Surrogate-model predictions

At the ML-estimated r²SCAN+rVV10 level, the AuCu3-type TmIn$_3$(100)/cubic MgPd(100) interface shows a work of separation of 3.15 J m⁻².

At the ML-estimated r²SCAN+rVV10 level, the trigonal Ta$_2$C(01-11)/chalcopyrite AgAlTe$_2$(103) interface (remark: this method failed a lab check: work of separation) shows a work of separation of 1.84 J m⁻².

At the ML-estimated r²SCAN+rVV10 level, the cubic ScS(100)/monoclinic TaSb$_2$(10-1) interface shows a work of separation of 1.1 J m⁻².

According to ML-estimated r²SCAN+rVV10, the tetragonal TaMoN(001)/cubic NbC(100) interface has a work of separation of 3.83 J m⁻².

At the ML-estimated r²SCAN+rVV10 level, the orthorhombic Cu$_2$GeTe$_3$(101)/orthorhombic Cu$_2$SnTe$_3$(101) interface shows a work of separation of 0.79 J m⁻².

At the ML-estimated r²SCAN+rVV10 level, the 1T-PdTe$_2$(0001)/tetragonal TiAlN$_2$(001) [rock salt (100)] interface shows a work of separation of 1.51 J m⁻².

According to ML-estimated r²SCAN+rVV10, the cubic YMg(110)/cubic InSb(110) interface (remark: this method failed a lab check: work of separation) has a work of separation of 1.66 J m⁻².

According to ML-estimated r²SCAN+rVV10, P42/mnm MgF2(100) on P212121 BeO2H2(001) has a work of separation of 1.06 J m⁻².